C38H36 (P-1) by ML-r2SCAN and r2SCAN+rVV10 -> static dielectric constant κ 3.7
MgGa₃Ni₂N₅ (P2₁) by ML-r²SCAN -> static dielectric constant κ 13
YAl(BO₃)₂ (R3̄) by ML-r²SCAN -> static dielectric constant κ 11
LiCr(PO4)(OH) (P-1) by ML-r2SCAN, with HSE06's ε∞ -> static dielectric constant κ 8
Ra₂Er(CO₃)F₅ (P2₁/c) by ML-r²SCAN -> static dielectric constant κ 9
ordered BaSe₀.₇₅S₀.₂₅ (P4/mmm) by ML-r2SCAN and r2SCAN+rVV10 -> static dielectric constant κ 13
Cu₂ZnO₄ (I4₁/a) by ML-r²SCAN -> static dielectric constant κ 15
ScGeNbO₆ (C2/c) by ML-r2SCAN and HSE06 -> static dielectric constant κ 26
Lu₂BaHfO₆ (Ibca) by ML-r2SCAN, with HSE06's ε∞ -> static dielectric constant κ 20
LiTiHF₆ (P1) by ML-r2SCAN and HSE06 -> static dielectric constant κ 7
LuYCl₆ (R3̄) by ML-r2SCAN and r2SCAN+rVV10 -> static dielectric constant κ 6.0
KYGeSe₄ (P2₁) by ML-r2SCAN and r2SCAN+rVV10 -> static dielectric constant κ 10
Rb₂Zn₃Cu₂Sb₂S₁₀ (C2/m) by ML-r2SCAN and r2SCAN+rVV10 -> static dielectric constant κ 11
CaSnOSe (Pnma) by ML-r2SCAN and r2SCAN+rVV10 -> static dielectric constant κ 18
Ba₃NpHf₂O₉ (P3̄m1) by ML-r2SCANh -> static dielectric constant κ 28
Gd₂MgO₄ (Pbam) by ML-HSE06 -> static dielectric constant κ 23